formula & space group & case & functional & remark & result \\
\hline
orthorhombic Zn$_{3}$RuY$_{2}$ & #57 & (100) face & ML-r2SCAN & - & surface energy per unit area 1.31 J/m² \\
ErSi on 6H-SiC(0001) & - & - & ML-r²SCAN with HSE06 band edges & this method failed a lab check; 4f levels left out & φ$_{Bn}$ 0.89 eV \\
orthorhombic BiAgRb$_{2}$Se$_{4}$ & #70 & - & ML-r²SCAN+rVV10 & - & estimated bandgap 0.40 eV \\
hexagonal Ga$_{3}$FeY$_{3}$Ge$_{2}$ & #189 & - & ML-r2SCAN & - & ħω_p 1.16 eV \\
monoclinic SnIn$_{2}$Fe$_{8}$ & #12 & (131) face & ML-r2SCAN & - & surface energy per unit area 1.42 J/m² \\
Er8Pt2Se3S3 & F-43m & - & ML-r2SCAN & - & formation energy per atom -1.89 eV per atom \\
ScSbSe3 & P21/m & Er on Sc's site & ML-DD-RSH-CAM & further charges may be stable; 4f levels left out & acceptor ionization energy (0/-) 1.24 eV \\
orthorhombic CoTa$_{2}$HfB$_{3}$ & #63 & (111) face & ML-r2SCAN & - & surface energy per unit area 3.17 J/m² \\
orthorhombic CuCaP$_{2}$ & #63 & - & ML-r2SCAN & - & bulk resistivity at room temperature 19.5 μΩ·cm \\
(ZnO)$_{0.452}$(ZrO$_{2}$)$_{0.328}$(Ga$_{2}$O$_{3}$)$_{0.13}$(SnO$_{2}$)$_{0.09}$ glass & - & - & ML-r²SCAN+rVV10 & a learned potential made the glass & mass per unit volume 5.55 g/cc \\
Fe5Te2S3 & P42/m & Fe migration by the interstitial mechanism, charge: 2, path: the easiest & ML-r²SCAN on a learned potential's paths & - & migration barrier E$_{m}$ 0.72 eV \\
SrPTe3 & P21/c & Sr vacancy & ML-r²SCAN+rVV10 with HSE06 band edges & further charges may be stable & acceptor ionization energy (0/-) 0.47 eV \\
interface of In$_{0.4375}$Al$_{0.5}$Ga$_{0.0625}$As with SiGe (Ge content 81.25%), coherently strained to (001)-oriented GaAs & - & - & ML-HSE06 with spin–orbit coupling & this method failed a lab check & band offset CBM(Si$_{0.1875}$Ge$_{0.8125}$) − CBM(In$_{0.4375}$Al$_{0.5}$Ga$_{0.0625}$As) -0.09 eV \\
MgGeAsP & Cc & Ge on Mg's site & ML-r²SCAN with HSE06 band edges & further charges may be stable & (+/0) donor level above the valence band 1.18 eV \\
glassy Fe$_{37}$Co$_{22}$Zr$_{15}$B$_{26}$ & - & - & ML-r2SCAN & a learned potential made the glass & mass per unit volume 7.28 g/cc \\
monoclinic Ti$_{3}$PbO$_{7}$ & #15 & (110) face, from the bulk band edges & ML-HSE06 & - & ionization energy 6.54 eV \\
tetragonal Ta$_{5}$Ge$_{4}$ & #87 & - & ML-PBEsol & - & rigidity modulus 80 GPa \\
(GeO$_{2}$)$_{0.55}$(ZrO$_{2}$)$_{0.45}$ glass & - & - & ML-r²SCAN+rVV10 & a learned potential made the glass & Young's modulus 89 GPa \\
monoclinic Al$_{7}$BN$_{8}$ & #8 & Al vacancy hopping, ion charge: 3, path: the easiest & ML-r²SCAN on a learned potential's paths & - & migration barrier E$_{m}$ 1.90 eV \\
BaCdGe & P63/mmc & (10-10) surface & ML-RPBE & - & RPBE E$_{ad}$(OH) -0.95 eV \\
Nb3S4 & Pm-3m & (310) surface & ML-vdW-DF3-opt2 & - & surface energy per unit area 0.64 J/m² \\
monoclinic H$_{4}$Si$_{3}$O$_{4}$ & #14 & (111) face & ML-r2SCAN & - & ionization energy 7.40 eV \\
hexagonal Be$_{4}$Zn$_{6}$Sr & #191 & - & ML-r²SCAN, quasi-harmonic to first order & - & average linear CTE at 300 K (r2SCAN) 17.2 10⁻⁶/K \\
interface of CaSnO$_{3}$ with La$_{0.5}$Y$_{0.5}$Al$_{0.75}$Lu$_{0.25}$O$_{3}$, coherently strained to (001)-oriented YInO$_{3}$ & - & - & an ML model of a dielectric-dependent hybrid with spin–orbit coupling & this method failed a lab check & band offset CBM(La$_{0.5}$Y$_{0.5}$Al$_{0.75}$Lu$_{0.25}$O$_{3}$) − CBM(CaSnO$_{3}$) 2.83 eV \\
tetragonal CuNiBa$_{2}$N & #123 & - & ML-r2SCAN & - & estimated bandgap 0.00 eV \\
Y3CuGe2 & Cm & - & ML-r2SCAN & - & ħω_p 2.14 eV \\
trigonal In$_{2}$Ga$_{3}$PdY$_{2}$ & #156 & - & ML-r2SCAN & - & ħω_p 3.62 eV \\
InSe (0001) [P6$_{3}$/mmc] with a trigonal CaCd$_{2}$As$_{2}$ (0001) overlayer & - & - & ML-r²SCAN+rVV10 with HSE06 band edges & - & band offset VBM(CaCd$_{2}$As$_{2}$) − VBM(InSe) 1.51 eV \\
(GeO$_{2}$)$_{0.701}$(Bi$_{2}$O$_{3}$)$_{0.299}$ glass & - & - & ML-r²SCAN with HSE06's shift & a learned potential made the glass; this method failed a lab check & estimated optical gap E$_{opt}$ from Tauc extrapolation 4.00 eV \\
Li$_{3}$PO$_{4}$ (010) with an AgMg (110) overlayer & - & - & ML-r²SCAN+rVV10 & this method failed a lab check & ideal work of separation (W$_{sep}$) 0.49 J/m² \\
orthorhombic Zr$_{4}$CH$_{2}$ & #55 & - & ML-r2SCAN & - & incompressibility 127 GPa \\
amorphous SiO$_{2}$–HfO$_{2}$ dielectric stack incorporating a layer of Pr–Rb–O with cation fractions of 75% Pr and 25% Rb & - & - & ML-r2SCAN & a learned potential made the glass; this method failed a lab check; the HfO2 is largely crystalline & threshold voltage shift -0.989 V \\